Machine-learning estimates, not calculations

We ran estimated r²SCAN+rVV10 on P-31c Ti6O(0001) on P63/mmc Co(10-11) and found that its work of separation is 5.21 J/m².

We ran estimated r²SCAN+rVV10 on TmAu (111) deposited on YZn (110) and found that its work of separation is 2.23 J/m².

We ran estimated r²SCAN+rVV10 on Pd$_{2}$Si (0001) deposited on Zr$_{3}$AlN (001) and found that its work of separation is 3.62 J/m².

When LaRh$_{2}$ (110) deposited on SrRuO$_{3}$ (100) is calculated with estimated r²SCAN+rVV10, the work of separation is 3.48 J/m².

We ran estimated r²SCAN+rVV10 on Cmc21 Ag5SbS4(110) on P4/nmm LiOH(001) and found that its work of separation is 0.18 J/m².

We ran estimated r²SCAN+rVV10 on ThGe (100) deposited on cubic TaN (100) and found that its work of separation is 2.04 J/m².

When P63/mmc YSF(10-10) on Fm-3m CaSe(100) is calculated with estimated r²SCAN+rVV10, the work of separation is 0.37 J/m².

We ran estimated r²SCAN+rVV10 on NdCd (100) deposited on TiAl (001) and found that its work of separation is 2.8 J/m².

We ran estimated r²SCAN+rVV10 on PtCoO$_{2}$ (01$\bar{1}$2) deposited on Co$_{2}$MnSi (111) and found that its work of separation is 3.13 J/m².

We ran estimated r²SCAN+rVV10 on RbSmO$_{2}$ (0001) deposited on TlI (001) and found that its work of separation is 0.25 J/m².

When Mo$_{5}$Ge$_{3}$ (100) deposited on BaS$_{3}$ (001) is calculated with estimated r²SCAN+rVV10 (remark: this method failed a lab check: work of separation), the work of separation is 1.7 J/m².

We ran estimated r²SCAN+rVV10 on Mo (110) deposited on CoGe (001) and found that its work of separation is 4.34 J/m².